* GaVO4 (P21/c), O on Ga's site: ML-r²SCAN with HSE06 band edges (remark: further charges may be stable) transition level above valence band (+1/0) 1.60 eV
* orthorhombic CuYCaTeSe₂ (Cmcm), Cr_Cu center: ML-r²SCAN+rVV10 with HSE06 band edges (remark: further charges may be stable) transition level above valence band (+1/0) 0.38 eV